Estimates, from a fitted model

Hi all, just a reminder that the ML-estimated formation enthalpy of CuAs2 is -0.09 eV/atom.
Hi all, just a reminder that the ML-estimated average atomic volume of BaBPSe is 22.5 Å³.